Neural-network predictions

We ran ML-r²SCAN on the (01-15) surface plane of Mg₃(PO₄)₂ (trimagnesium phosphate) (R-3m) (from the bulk band edges) and found that its E_vac − E_VBM is 8.07 eV. We ran ML-HSE on a (100)-oriented ordered Hg₀.₂₅Zn₀.₇₅S surface (P-43m) (from the bulk band edges) and found that its E_vac − E_VBM is 6.17 eV.